None of the values below was calculated or measured; each is a machine-learned estimate of what the named method would yield. Some random noise has been added.

For the bulk-to-interface transfer energy (dopant energy at the best interface site minus that in the semiconductor) of Li at an interstitial site at the interface that Si(111) forms with RhSn (remark: an idealized interface), surrogate r2SCAN yields -1.2 eV.
Modelling an extra vanadium atom between lattice sites at the Ge(111) face beneath a layer of Sc (remark: an idealized interface) with surrogate r2SCAN, one finds that the interface segregation energy (referenced to the dopant inside the semiconductor, negative if the best interface site attracts it) is -2.9 eV.
The surrogate r2SCAN data give the segregation energy per atom (most stable interface position minus a position inside the semiconductor) for the In_Ge substitutional defect at the interface between V3Ge (relaxed from COD 1538974) and Ge(110) (remark: an idealized interface) as -1.11 eV.
Here the segregation energy (dopant energy at the best interface site minus that inside the semiconductor) for the Li_i defect at the boundary between Si(110) and a film of Ni2Ge (Co2Si type) (remark: an idealized interface) is given by surrogate r2SCAN as about -0.9 eV.
With the surrogate r2SCAN functional, the segregation energy (negative when the best interface site is more stable than a site inside the semiconductor) for an interstitial vanadium atom at an interface site in the VB (relaxed from COD 2107291)/Ge(001) stack (remark: an idealized interface) works out to -3.6 eV.
For an interstitial Fe atom at the interface that Si(111) forms with Y5Ge3 (remark: an idealized interface), surrogate r2SCAN gives the segregation energy (best interface site versus semiconductor bulk, negative values favour pile-up) as -2.35 eV.
[surrogate r2SCAN] The segregation energy per atom (most stable interface position minus a position inside the semiconductor) for an interstitial Nb atom at the boundary between Si(001) and a film of NiZn (remark: an idealized interface) is -1.89 eV.
The predicted segregation energy per dopant atom for the In_Si substitutional defect placed at the Pt2Ga3-on-Si(111) interface (remark: an idealized interface), using surrogate r2SCAN, is -1.73 eV.
